Values estimated by a neural network for known or invented materials (not calculations).

FeTiRuO6 (space group P-31c), (11-23) surface, from the bulk band edges by ML-r2SCAN+U -> E_vac − E_VBM 6.95 eV
CaCr₂O₆ (space group C2/m), (010)-oriented surface, from the bulk band edges by ML-HSE06 -> E_vac − E_VBM 7.35 eV
YScIn₂Te₆ (space group R3c), (21-31)-oriented surface, from the bulk band edges by ML-HSE06 -> E_vac − E_VBM 5.66 eV
MnAl₄ZnSe₈ (space group P2₁), (10-1)-oriented surface, from the bulk band edges by ML-HSE06 -> E_vac − E_VBM 7.16 eV
BeZrN₂ (space group R-3m), (10-17)-oriented surface, from the bulk band edges by ML-HSE06 -> E_vac − E_VBM 5.11 eV
Ca₃Sc₂(PO₄)₄ (space group P2₁/c), (010)-oriented surface, from the bulk band edges by ML-HSE06 -> E_vac − E_VBM 8.20 eV
Li₂CrB₄S₂O₁₅ (space group P-1), (001)-oriented surface, from the bulk band edges by ML-HSE06 -> E_vac − E_VBM 6.52 eV
HgZnSe₂ (space group I-42d), (103)-oriented surface, from the bulk band edges by ML-HSE06 -> E_vac − E_VBM 5.99 eV
C₁₄H₂₀CuN₁₀O₈ (space group P-1), (010)-oriented surface, from the bulk band edges by ML-HSE06 -> E_vac − E_VBM 6.82 eV
Be₁₀O₇N₂ (space group P3m1), (11-20)-oriented surface, from the bulk band edges by ML-HSE06 -> E_vac − E_VBM 6.29 eV
CsBaAs (space group Pnma), (100) surface, from the bulk band edges by ML-r2SCAN -> E_vac − E_VBM 1.87 eV
MgCdO₂ (space group P-4m2), (112)-oriented surface, from the bulk band edges by ML-r2SCAN -> E_vac − E_VBM 5.89 eV
SrSbO(BO3) (space group Pnma), (101) surface, from the bulk band edges by ML-HSE06 -> E_vac − E_VBM 6.37 eV
Pr2GeO4(CN2) (space group P-1), (001) surface, from the bulk band edges by ML-HSE06 (remark: 4f levels left out) -> E_vac − E_VBM 6.15 eV
MgZrF6 (space group R-3), (01-12) surface, from the bulk band edges by ML-r2SCAN+U -> E_vac − E_VBM 10.97 eV
Al3SbP2 (space group Cc), (010) surface, from the bulk band edges by ML-r2SCAN+rVV10 -> E_vac − E_VBM 5.53 eV